Surrogate-model predictions

cubic diamond (C), substitutional Sn next to interstitial O; surrogate hybrid DFT (HSE06); pair binding energy (energy cost of separating the pair) for Sn(C)^{0} + O(i)^{2-} ⇌ (Sn(C)-O(i))^{2-} 1.41 eV
HfSiO4 (I4_1/amd), Cu substituting for Si next to Fe substituting for Si; surrogate hybrid DFT (HSE06); pair binding energy (energy cost of separating the pair) for Cu(Si)^{3-} + Fe(Si)^{2-} ⇌ (Cu(Si)-Fe(Si))^{5-} -1.73 eV